Estimated by a model fitted to DFT

Formula; Space group; System; Theory; Remark; Result
cubic AlAs; -; Be on Al's site next to interstitial Cl; ML-predicted HSE06; shallow levels aren't counted; thermodynamic charge transition level (0/-2) from the valence band 1.73 eV
β-Ga2O3; C2/m; Li on Ga's site next to a vacancy of Ga; ML-HSE06; shallow levels aren't counted; E_C − ε(-1/-2) 2.12 eV
WSe2; -; interstitial Ga atoms carrying total charge +1, bulk 2H; ML-estimated HSE06; -; migration barrier 1.38 eV
α-Al2O3; -; 1NN complex of Li on the Al sublattice with one C atom in place of a host O atom; ML-HSE06; -; pair binding energy at total charge -4 -1.49 eV
wurtzite AlN; P63mc; As on N's site next to Na on Al's site; estimated HSE06; -; binding energy of the complex formed via As_N(0) + Na_Al(-2) → As_N–Na_Al(-2) 0.02 eV
HfZrO4; Pc; nearest-neighbor pair of Re substituting for Hf and F substituting for O, an ordered alloy; estimated HSE06; -; complex binding energy, F_O(+1) + Re_Hf(+2) → F_O–Re_Hf(+3) -0.32 eV
monoclinic HfO2; -; Be-on-Hf substitution next to La substituting for Hf; surrogate HSE06; -; reaction energy gain for Be_Hf(+1) + La_Hf(+1) → Be_Hf–La_Hf(+2) 1.54 eV
alpha-quartz SiO2; -; Cu interstitial beside B replacing a Si atom; estimated HSE06; shallow levels aren't counted; +1/0 thermodynamic level (from VBM) 2.74 eV